Surrogate-model predictions

Task: estimate the ML-r²SCAN+rVV10 result for I4/m Ba$_{2}$CaWO$_{6}$ (001)/I4mm Pb$_{2}$ZrTiO$_{6}$ (110) [perovskite (100)].
Answer: work of separation 2.8 J m⁻²

Task: estimate the ML-r²SCAN+rVV10 result for Fd$\bar{3}$m YIr$_{2}$ (100)/P6$_{3}$/mmc PtSb (10$\bar{1}$0).
Answer: work of separation 2.8 J m⁻²

Task: estimate the ML-r²SCAN+rVV10 result for P6$_{3}$/mmc NiSb (10$\bar{1}$0)/Cmc2$_{1}$ Cs$_{2}$S$_{3}$ (010) (remark: this method failed a lab check: work of separation).
Answer: work of separation 0.3 J m⁻²

Task: estimate the ML-r²SCAN+rVV10 result for I4/mcm Nb$_{5}$Ge$_{3}$ (110)/P$\bar{6}$m2 WC (10$\bar{1}$0).
Answer: work of separation 4.5 J m⁻²

Q: What does ML-r²SCAN+rVV10 give for P4/nmm InBi(001) on Pnma Pt2Ge3(201)?
A: The work of separation is 0.9 J m⁻².

Task: estimate the ML-r²SCAN+rVV10 result for F-43m BN(111)A on R-3c IrF3(0001).
Answer: work of separation 3.4 J m⁻²

Q: What does ML-r²SCAN+rVV10 give for Pmmn Cu$_{3}$Al (021)/Fm$\bar{3}$m Al (110)?
A: The work of separation is 2.4 J m⁻².

Task: estimate the ML-r²SCAN+rVV10 result for Ir (111) in contact with N-terminated Ta$_{2}$N ($\bar{1}$2$\bar{1}$1) (remark: this method has passed no lab check, and failed one on pairs that react).
Answer: work of separation 4.4 J m⁻²